{"formula": "Sr2Sn", "sg": "Pnma", "case": "temp. 300 K", "xc": "ML-r2SCAN meta-GGA", "k_L (no isotope scattering) [W/(m K)]": 1.05}
{"formula": "Pb5TiO8", "sg": "Cccm", "case": "temp. 300 K", "xc": "ML-r2SCAN meta-GGA", "k_L (no isotope scattering) [W/(m K)]": 1.22}
{"formula": "PrAuAs2", "sg": "P4/nmm", "xc": "ML-HSE06 hybrid DFT", "remark": "4f levels left out", "predicted electronic band gap [eV]": 0.00}
{"formula": "MnRhO4", "sg": "I41md", "xc": "ML-r2SCAN meta-GGA", "elastic shear modulus [GPa]": 104}
{"formula": "SrCuIn6(001)", "sg": "P4/mmm", "xc": "ML-r2SCAN meta-GGA", "surface energy γ [J m⁻²]": 0.68}
{"formula": "La6O8(O2)", "sg": "P21/c", "case": "(110) surface", "xc": "ML-RPBE", "N adsorption energy (RPBE) [eV]": 1.57}
{"formula": "Al0.875Ga0.125N/In0.125Al0.5625Ga0.3125N on AlN(0001)", "xc": "ML-HSE06 with spin–orbit coupling", "remark": "this method failed a lab check", "valence band offset (Al0.875Ga0.125N relative to In0.125Al0.5625Ga0.3125N) [eV]": -0.61}
{"formula": "amorphous Hf47Y33Al20 oxide", "xc": "ML-r2SCAN meta-GGA", "remark": "a learned potential made the glass", "ε(0)": 17.4}
{"formula": "interface between a-Hf0.7Ta0.3O2.15 and monolayer molybdenum diselenide", "xc": "ML-r2SCAN with hybrid band edges", "remark": "a learned potential made the glass; this method failed a lab check", "electron tunneling barrier [eV]": 1.40}
{"formula": "VGa4(121)", "sg": "I4/m", "xc": "ML-r2SCAN meta-GGA", "ΔE_H* (r2SCAN) [eV]": -0.17}
{"formula": "monolayer platinum diselenide/nickel disilicide (111)", "xc": "ML-r2SCAN+rVV10 with HSE06 band edges", "remark": "this method failed a lab check", "electron injection barrier [eV]": 0.81}
{"formula": "LiCoTe", "sg": "F-43m", "xc": "ML-r2SCAN meta-GGA", "E_form [eV atom⁻¹]": -0.26}
{"formula": "InGaGeS4", "sg": "I-4", "case": "substitutional Mg impurity at the Ga site", "xc": "ML-HSE06 hybrid DFT", "remark": "further charges may be stable", "trap level E_t − E_v (0/-) [eV]": 0.47}
{"formula": "amorphous Mg/La-doped SiO2 (11 cation % Mg and 7 cation % La)", "xc": "ML-r2SCAN meta-GGA", "remark": "a learned potential made the glass", "energy of formation per atom [eV atom⁻¹]": -2.97}
{"formula": "Rb4P21I", "sg": "Cmcm", "xc": "ML-r2SCAN+rVV10", "hole effective mass [mₑ]": 1.81}
{"formula": "BN", "sg": "P63/mmc", "case": "substitutional Pd impurity at the B site", "xc": "ML-PBE0", "remark": "further charges may be stable", "trap level E_t − E_v (0/-) [eV]": 3.18}
{"formula": "Ca2ScAu4Ga3", "sg": "P-4m2", "xc": "ML-r2SCAN meta-GGA", "E_form [eV atom⁻¹]": -0.68}
{"formula": "KBaSnNbO6", "sg": "F-43m", "xc": "ML-r2SCAN meta-GGA", "elastic shear modulus [GPa]": 109}
{"formula": "barium stannate (110) (Pm-3m)/ruthenium diantimonide (110) (Pnnm) heterointerface, lattice match 2", "xc": "ML-r2SCAN+rVV10 with HSE06 band edges", "valence band offset (BaSnO3 relative to RuSb2) [eV]": -2.43}
{"formula": "CdAs2O6", "sg": "P-31m", "xc": "ML-r2SCAN meta-GGA", "static dielectric constant κ": 10.6}
{"formula": "amorphous Al41Si26Ta27Sc6 oxide", "xc": "an ML model of a learned potential", "density [g cm⁻³]": 4.14}
{"formula": "Ga2YSe4", "sg": "P4/nnc", "xc": "ML-r2SCAN+rVV10", "mean κ_lat at room temperature with no phonon–isotope scattering (r2SCAN phonon BTE) [W/(m K)]": 2.18}
{"formula": "LiNb3O8", "sg": "Cmcm", "xc": "ML-r2SCANh", "remark": "without LO-TO splitting", "highest Γ-point phonon frequency [cm⁻¹]": 967}
{"formula": "Li2Ba4(H2)5(101)", "sg": "C2/m", "xc": "ML-r2SCAN meta-GGA", "surface energy γ [J m⁻²]": 0.42}